Machine-learning estimates for known or invented materials:

- Mg3TeO6 in R-3, substitutional N on the O site: ML-r2SCAN with HSE06 band edges (remark: further charges may be stable) (−/0) thermodynamic transition level above the valence band edge 2.8 eV
- BiInO3 in Pmc2_1: ML-r2SCAN meta-GGA hole effective mass mh* 2.2 m0
- a-Ni86Y14: ML-r2SCAN meta-GGA (remark: a learned potential made the glass) energy of formation -0.1 eV per atom
- ordered BaTe0.8Se0.2 (1 1 0) surface in Immm: ML-r2SCAN meta-GGA γ_surf 0.3 J/m2
- Pd2Sb (1 0 1) surface in I4/mmm: ML-r2SCAN meta-GGA γ_surf 0.9 J/m2
- NiNb2O6 (1 0 0) surface in P4_2/mnm, from the bulk band edges: ML-r2SCAN+U VBM depth below vacuum 8.2 eV
- V4RuPd in P4/nbm: ML-r2SCAN meta-GGA predicted band gap Eg 0.0 eV
- CdSnP2 in I-42d, substitutional Er on the Cd site: an ML model of the study of a defect (r2SCAN, against HSE06's band edges) (remark: further charges may be stable) mid-gap defect formation energy in the most favourable chemical-potential limit 1.4 eV
- AgCuCdSiSe4 in I-4, Li at an interstitial site, in the growth that favours it most: ML-r2SCAN with HSE06 band edges (remark: further charges may be stable) defect formation energy with EF halfway between the VBM and CBM 0.8 eV
- Ba4NiO5 in P222_1: ML-HSE06 hybrid DFT ε∞ 3.9
- a-ZrO2–largely disordered PbTi interface, with 4.5 O/nm² at the interface: ML-r2SCAN meta-GGA (remark: a learned potential made the glass) W_sep (unrelaxed) 3.4 J/m2
- CaAl2SiS6 in P1, at 300 K: ML-r2SCAN meta-GGA lattice thermal conductivity without isotope scattering 1.5 W/m-K
- PbAgSn in F-43m: ML-r2SCAN meta-GGA E_f 0.1 eV per atom
- La5Sc4Cu6Pt5Rh in R3m: ML-r2SCAN meta-GGA E_f -0.7 eV per atom
- LuTaVSiF10 in C2: ML-r2SCAN+U K0 37 GPa
- a-ZrO2–crystalline ZrC interface: ML-r2SCAN meta-GGA (remark: a learned potential made the glass) W_sep (unrelaxed) 2.1 J/m2